A fitted model's guesses for possibly hypothetical materials

Calculations on lithium replacing magnesium in Mg2HgZnO4 (space group I-42m) (in the growth environment that most promotes this defect) with ML-r2SCAN+rVV10 with HSE06 band edges (remark: further charges may be stable) yield a formation energy with Fermi level at valence band top (charge -1) of 2.20 eV. Calculations on MgZn2N2 (space group P-3m1) with ML-r²SCAN yield a net moment of 0.000 μB per atom.